ML-r²SCAN+rVV10 gives glassy Si$_{0.86}$Ti$_{0.14}$O$_{0.58}$N$_{0.947}$ (remark: a learned potential made the glass) an elastic modulus of 175 GPa. ML-r²SCAN predicts that a RhO$_{2}$ contact to AlGaN$_{2}$ (000$\bar{1}$) has an areal energy density of the interface of -3.5 J/m^2.